Estimated by a model fitted to DFT

Ta (110)/B-terminated MgB2 (10−14) (aluminium diboride structure) stack; ML-r2SCAN+rVV10 (remark: this method has passed no lab check, and failed one on pairs that react); work of separation W_sep 3.42 J/m²
KMgH3 (110) on Ca2SnO4 (010); ML-r2SCAN+rVV10; work of separation W_sep 1.52 J/m²
P63/mmc Mo2GaC(0001) on Fm-3m Rh(110); ML-r2SCAN+rVV10; work of separation W_sep 5.57 J/m²
Pm-3n Nb3Au(110) on Fm-3m Li2Se(110); ML-r2SCAN+rVV10 (remark: this method failed a lab check: work of separation); work of separation W_sep 1.33 J/m²
HgPo (100) on CaPtO3 (011); ML-r2SCAN+rVV10 (remark: this method failed a lab check: work of separation); work of separation W_sep 1.45 J/m²
Mo3Al2C (110) on Nb3Si2 (110); ML-r2SCAN+rVV10; work of separation W_sep 5.09 J/m²
Lu (0001) on CoPt (101); ML-r2SCAN+rVV10; work of separation W_sep 4.29 J/m²
Fm-3m CoSi2(111) on P42/mnm MnF2(100); ML-r2SCAN+rVV10 (remark: this method failed a lab check: work of separation); work of separation W_sep 0.76 J/m²
Nb3Au (111) on Y4C5 (010); ML-r2SCAN+rVV10; work of separation W_sep 3.92 J/m²
Er2O2Se (01-11) on Ag2SiO3 (011); ML-r2SCAN+rVV10; work of separation W_sep 1.1 J/m²
P63/mmc VP(10-10) on P-31c Ti3O(10-11); ML-r2SCAN+rVV10; work of separation W_sep 3.44 J/m²
Pd3Sn (110) on InN (11-20); ML-r2SCAN+rVV10 (remark: this method failed a lab check: work of separation); work of separation W_sep 2.09 J/m²
ZrC (100) on Mo2GaC (10-12); ML-r2SCAN+rVV10; work of separation W_sep 2.02 J/m²
RhSi (100) on Nd2O3 (0001); ML-r2SCAN+rVV10 (remark: this method failed a lab check: work of separation); work of separation W_sep 1.26 J/m²
Cmce Ga(111) on P6/mmm LaCu2(0001); ML-r2SCAN+rVV10; work of separation W_sep 2.45 J/m²
tetragonal BaTiO3 (210) on SnSe (111) [Cmcm]; ML-r2SCAN+rVV10; work of separation W_sep 0.91 J/m²